Sr2Pt2In [C2/c] by ML-r2SCAN → plasma frequency 2.6 eV
AsSiTe3 [P-31m], neutral Te vacancy, Te-rich by ML-r²SCAN+D4 → formation energy 1.3 eV
Fr$_2$KYbCl$_6$ [#225] by ML-r²SCAN+rVV10 → hole mass 5 m_e
BaAl$_2$O$_4$ [#14] by ML-r2SCAN → electronic permittivity 2.9